Q: What does ML-r2SCAN give for BaCaGaPd (Amm2, No. 38)?
A: The ρλ along the worst axis is 46.0 ×10⁻¹⁶ Ω m².

Task: estimate the ML-r2SCAN result for AgIrZn (Imm2, No. 44).
Answer: ρλ along the worst axis 22.6 ×10⁻¹⁶ Ω m²

Task: estimate the ML-r2SCAN result for Mg2Ni5ZnB2 (P4/mbm, No. 127).
Answer: ρλ along the worst axis 25.0 ×10⁻¹⁶ Ω m²

Task: estimate the ML-r2SCAN result for RhAl6Si2 (P-62m, No. 189).
Answer: ρλ along the worst axis 26.4 ×10⁻¹⁶ Ω m²

Task: estimate the ML-r2SCAN result for Zr3AuO (Cmcm, No. 63).
Answer: ρλ along the worst axis 27.8 ×10⁻¹⁶ Ω m²

Q: What does ML-r2SCAN give for Ca2Pt (Pnma, No. 62)?
A: The ρλ along the worst axis is 40.0 ×10⁻¹⁶ Ω m².

Task: estimate the ML-r2SCAN result for Ti3Fe2Hg2 (I4/mmm).
Answer: ρλ along the worst axis 42.9 ×10⁻¹⁶ Ω m²

Q: What does ML-r2SCAN+rVV10 give for In5AlO4 (I4, No. 79)?
A: The ρλ along the worst axis is 91 ×10⁻¹⁶ Ω m².